Approximate values from a learned model for known or invented materials.

We ran ML-r²SCAN on Sc8In4S3 in C2/m and found that its r2SCAN plasma frequency is 2.3 eV. We ran ML-r²SCAN on PtZrO4 in P3m1 and found that its ΔH_f is -2.1 eV per atom. When Se6H4AgAs3O3 in P2_1/c is calculated with ML-r²SCAN+rVV10, the predicted electronic band gap is 1.7 eV. When Cu migration by the vacancy mechanism in Cu3SbS4 in I-42m (path: the easiest) is calculated with ML-r²SCAN on a learned potential's paths, the migration energy is 0.9 eV. We ran ML-r²SCAN+rVV10 with HSE06 band edges on La2Zr2O7(110) covered by BaWO4(101) and found that its VBM of BaWO4 relative to La2Zr2O7 is -0.7 eV. When C11H11BrO2 in P-1 is calculated with ML-r²SCAN+rVV10 (remark: without LO-TO splitting), the maximum zone-center phonon frequency (no LO-TO splitting) is 3156 1/cm. We ran ML-r²SCAN+rVV10 with HSE06 band edges on RhF3(01-12) covered by CaHBr(001) and found that its VBM of CaHBr relative to RhF3 is 0.9 eV. When PbMg2S4 in Ama2 is calculated with ML-r²SCAN, the electronic contribution to the dielectric constant from r2SCAN is 5.3. We ran ML-r²SCAN on a neutral Ba monovacancy in CdGaBa2 in Amm2 (Ba-rich conditions) and found that its defect formation energy is 1.6 eV. We ran ML-HSE on the (111) surface of CuAlSe2 in P42/m (from the bulk band edges) and found that its ionization potential (IP) is 6.3 eV. We ran ML-r²SCAN with HSE06 band edges on a F interstitial in YBaF5 in P2_12_12_1 (in the growth limit that most favours this defect) (remark: further charges may be stable) and found that its defect formation energy at mid-gap is -0.7 eV. When Am2BaO4 in P1 is calculated with ML-HSE, the predicted electronic band gap is 2.0 eV. When trigonal SiO2(01-11) covered by ErNiSb(110) is calculated with ML-r²SCAN+rVV10 with HSE06 band edges (remark: 4f levels left out), the VBM of ErNiSb relative to SiO2 is 4.9 eV. We ran ML-r²SCAN on the (10-3) surface of Ru3NiAs6P2 in P2/m and found that its surface energy per unit area is 1.3 J m-2. We ran ML-r²SCAN+rVV10 on the (105) surface of MgLiNa3Se2I2 in I-4m2 and found that its surface energy per unit area is 0.4 J m-2. When Na vacancy (V_Na) diffusion in Co4NaO6F in C2 (ion charge: 1, path: the easiest) is calculated with ML-r²SCAN on a learned potential's paths, the migration energy is 0.8 eV. When GaAl7O12 in R-3 is calculated with ML-r²SCAN, the average linear thermal expansivity at T = 300 K is 6 ×10⁻⁶ K⁻¹. We ran ML-r²SCAN+rVV10 with HSE06 band edges on P-3m1 MgCl2(0001) on F-43m TaRuSb(110) and found that its VBM of MgCl2 relative to TaRuSb is -4.9 eV. We ran ML-r²SCAN, from the Fermi surface on Hf3PbN2 in P6_3/mmc and found that its direction-averaged plasma frequency is 4.3 eV. We ran ML-r²SCAN+rVV10 with HSE06 band edges on NdS2(100) covered by RbH(100) (remark: 4f levels left out) and found that its VBM of RbH relative to NdS2 is 0.4 eV. When Y10Si3Ge3S2 in I4/mmm is calculated with ML-r²SCAN, the compression modulus is 77 GPa. We ran ML-r²SCAN on the (110) surface of Hf2Sc6N7 in Fm-3m and found that its surface energy per unit area is 2.0 J m-2. We ran ML-RPBE on the (10-11) surface of Ga2Fe6B in P6_3mc and found that its CO adsorption energy (RPBE) is -1.5 eV. When a-Al0.95B0.05O0.673N0.551 is calculated with ML-r²SCAN+rVV10 (remark: a learned potential made the glass), the density ρ is 3.0 g cm⁻³.